ML estimates for possibly hypothetical materials (not calculations)

Compound; Space group; System; Method; Median group velocity of heat-carrying phonons [km s⁻¹]
ordered Mg0.5Zn0.5Te; P-4m2; at a temperature of 300 K; ML-r2SCAN+rVV10; 1.88
hafnium nitride iodide; Pmmn; at a temperature of 300 K; ML-r2SCAN+rVV10; 2.31
Li2Rb2Ge2Te3Se3; Cmc21; at a temperature of 300 K; ML-r2SCAN+rVV10; 1.27
NaGd3Co5Sb3S11; P21/c; at 300 K; ML-r²SCAN; 2.16
Ba2MnZrO6; Fm-3m; at 300 K; ML-r2SCAN+U; 3.45
MnNaBO3; C2/c; at a temperature of 300 K; ML-r2SCAN+U; 2.98
CaMgPd3O8; P-1; at 300 K; ML-r²SCAN; 3.41
BaNaBSe3; C2/m; at a temperature of 300 K; ML-r2SCAN+rVV10; 1.71
Bi7TiTaO15; P-31c; at a temperature of 300 K; ML-r²SCAN; 1.69
HfSn3O8; I-4; at 300 K; ML-r²SCAN; 2.93
Sn2Zr3GeTe9; Iba2; at a temperature of 300 K; ML-r²SCAN; 1.40
Sn3Ga3Li4O12Br; P-43n; at a temperature of 300 K; ML-r²SCAN; 2.42
SrTm2S4; Pnma; at 300 K; ML-r2SCAN+rVV10; 2.24
ordered Ba0.8Ca0.2Se; I4/mmm; at a temperature of 300 K; ML-r2SCAN+rVV10; 1.83
WZn2MgO6; R3; at a temperature of 300 K; ML-r²SCAN; 3.03
Bi2Tl4O9; P-3c1; at a temperature of 300 K; ML-r²SCAN; 1.63